Machine-learning estimates, not calculations

When trirutile-type magnesium bismuthate (110) with a tetragonal Ta₂Se (001) overlayer is calculated with ML-r²SCAN+rVV10 (remark: this method failed a lab check: work of separation), the interfacial work of separation is 1.65 J/m^2.